Estimates, from a fitted model

For the model, CrNiRh gets an ML-estimated elastic constant C44 of 137 GPa.